# ML estimates for possibly hypothetical materials

* Pt(001) bonded to Hf-terminated HfB2(0001): ML-r2SCAN+rVV10 interface distance d_int 2.2 Å
* Pd(111) bonded to Li3PO4(110): ML-r2SCAN+rVV10 interface distance d_int 2.3 Å
* CuAu(101) bonded to CaO(001): ML-r2SCAN+rVV10 interface distance d_int 2.6 Å
* Bi(0001) bonded to NiGe(210): ML-r2SCAN+rVV10 interface distance d_int 1.9 Å
* Zr(0001) bonded to Ti-terminated Ti3SiC2(0001): ML-r2SCAN+rVV10 interface distance d_int 2.7 Å
* Ir(001) bonded to Pd2Si(11−21): ML-r2SCAN+rVV10 interface distance d_int 1.7 Å
* Sb(0001) bonded to BaO-terminated BaSnO3(001): ML-r2SCAN+rVV10 interface distance d_int 3.1 Å
* Fe(110) bonded to Sr-terminated SrHfO3(010): ML-r2SCAN+rVV10 interface distance d_int 2.4 Å
* Pb(111) bonded to CaZrO3(001): ML-r2SCAN+rVV10 interface distance d_int 2.5 Å
* Al(001) bonded to YF3(111): ML-r2SCAN+rVV10 interface distance d_int 1.8 Å
* CuAu(101) bonded to NaF(110): ML-r2SCAN+rVV10 interface distance d_int 2.4 Å
* Zn(0001) on HfO2(111) (baddeleyite structure): ML-r2SCAN+rVV10 interface distance d_int 2.3 Å
* Ga(010) bonded to CaZrO3(001): ML-r2SCAN+rVV10 interface distance d_int 1.7 Å
* Ag(111) bonded to ZrC(110): ML-r2SCAN+rVV10 interface distance d_int 2.2 Å
* W(110) bonded to LaOBr(001): ML-r2SCAN+rVV10 interface distance d_int 2.6 Å
* Cu(001) bonded to InTaO4(010): ML-r2SCAN+rVV10 interface distance d_int 1.8 Å